## Ag₂Al (010) surface (#62)
ML-DFT (r2SCAN) results
surface energy: 1.02 J/m2

## Sr₃Sc₂P₄ (112) surface (#15)
ML-DFT (r2SCAN) results
surface energy: 0.76 J/m2

## GeTe₂O₈ (001) surface (#2)
ML-DFT (r2SCAN) results
surface energy: 1.11 J/m2

## Ca₃TbAl₄Te₃As₅ (100) surface (#3)
ML-r²SCAN+rVV10 results
surface energy: 0.69 J/m2

## BIn₃O₆ (01-12) surface (#146)
ML-r²SCAN+rVV10 results
surface energy: 1.42 J/m2

## K6Pb5ScI18 (P-1), (10-2) surface
ML-r²SCAN+rVV10 results
surface energy: 0.19 J/m2

## Y₁₅Tc₂MoP₃C₁₁ (01-13) surface (#164)
ML-DFT (r2SCAN) results
surface energy: 1.18 J/m2

## ThMg₂P₂ (01-11) surface (#164)
ML-r²SCAN+rVV10 results
surface energy: 0.89 J/m2

## Ba₂Hf₇O₁₆ (10-17) surface (#148)
ML-DFT (r2SCAN) results
surface energy: 1.05 J/m2

## NbIn₇Ni₂Bi₃As₃ (0001) surface (#156)
ML-r²SCAN+rVV10 results
surface energy: 0.46 J/m2

## SrFe2Al3 (Cmcm), (131) surface
ML-DFT (r2SCAN) results
surface energy: 1.30 J/m2

## Sr4Pd2Pt (R-3m), (0001) surface
ML-DFT (r2SCAN) results
surface energy: 0.40 J/m2

## K8Sc4Te4As3P (Ima2), (110) surface
ML-r²SCAN+rVV10 results
surface energy: 0.43 J/m2

## K3Fe2O4 (Fdd2), (010) surface
ML-DFT (r2SCAN) results
surface energy: 0.52 J/m2

## ScMn₄Sn₃Pt₈ (211) surface (#123)
ML-DFT (r2SCAN) results
surface energy: 1.27 J/m2

## In₃SnTe₄ (100) surface (#121)
ML-r²SCAN+rVV10 results
surface energy: 0.28 J/m2

## CaPtTeO₆ (10-1) surface (#1)
ML-DFT (r2SCAN) results
surface energy: 1.24 J/m2

## Pu₂PON (01-11) surface (#156)
ML-DFT (r2SCAN) results
surface energy: 1.00 J/m2

## CaAg2HgF6 (Cmmm), (021) surface
ML-DFT (r2SCAN) results
surface energy: 0.36 J/m2

## Y₃Nb₃Ru₁₀B₄ (013) surface (#38)
ML-DFT (r2SCAN) results
surface energy: 2.43 J/m2

## FeNbS5 (P21/m), (001) surface
ML-r²SCAN+rVV10 results
surface energy: 0.21 J/m2

## HfFeGe (110) surface (#216)
ML-DFT (r2SCAN) results
surface energy: 1.82 J/m2

## CoS (110) surface (#15)
ML-r²SCAN+rVV10 results
surface energy: 0.78 J/m2

## La2MgMnC (P4/mmm), (211) surface
ML-DFT (r2SCAN) results
surface energy: 1.03 J/m2

## CaTeSe₄ (211) surface (#141)
ML-DFT (r2SCAN) results
surface energy: 0.18 J/m2

## bcc Zn (111) surface
ML-DFT (r2SCAN) results
surface energy: 0.59 J/m2

## ThPdV₅ (112) surface (#123)
ML-DFT (r2SCAN) results
surface energy: 1.67 J/m2

## CaPd₄Zn (21-30) surface (#191)
ML-DFT (r2SCAN) results
surface energy: 1.35 J/m2

## Pb₂Mo₃O₈ (10-2) surface (#4)
ML-r²SCAN+U results
surface energy: 0.58 J/m2

## ScO2 (Pnma), (011) surface
ML-r²SCAN+rVV10 results
surface energy: 1.12 J/m2

## AgRbCdSiTe₄ (100) surface (#82)
ML-r²SCAN+rVV10 results
surface energy: 0.36 J/m2

## Mg₁₆Hf₇ZrS₃₂ (001) surface (#12)
ML-DFT (r2SCAN) results
surface energy: 0.55 J/m2